Surrogate-model predictions

Formula & Symmetry & Case & Method & Remark & Result \\
\hline
hexagonal La2O3 & - & niobium on the lanthanum site paired with tantalum in place of one lanthanum atom & ML-predicted HSE06 & - & energy released by the reaction Nb_La(-1) + Ta_La(0) → Nb_La–Ta_La(-1) 0.61 eV \\
β-Ga2O3 & - & Ta on the Ga sublattice paired with the P-on-Ga substitution at nearest-neighbour distance & estimated HSE06 & - & fixed-charge binding energy for P_Ga(+2) + Ta_Ga(+2) → P_Ga–Ta_Ga(+4) -1.05 eV \\
B1 MgO & - & Re_Mg-Fe_i pair & estimated HSE06 & - & charge-conserving binding energy for Re_Mg(+3) + Fe_i(+3) → Re_Mg–Fe_i(+6) -3.07 eV \\
wurtzite AlN & - & Zn on Al's site next to interstitial Ni & ML-HSE06 & - & binding energy of the 0 complex 0.97 eV \\
InGaZnO4 & P2/m & first-neighbour pair formed by the Ta_Zn substitutional defect and the V_Zn defect, an ordered alloy & ML-HSE06 & - & binding energy (Fermi level at the valence band's top) -0.58 eV \\
Sc2O3 & - & Fe interstitial in the +3 charge state, bixbyite & ML-r2SCAN & - & energy barrier for diffusion (excluding formation) 1.66 eV \\
bixbyite In2O3 & - & aluminum at an indium site paired with a manganese atom at an interstitial site & surrogate HSE06 & - & binding energy with pair and constituents neutral 0.4 eV \\
cubic BN & - & extra, interstitial beryllium atom beside oxygen in place of one nitrogen atom & estimated HSE06 & shallow levels aren't counted & transition level above valence band (+1/0) 5.18 eV \\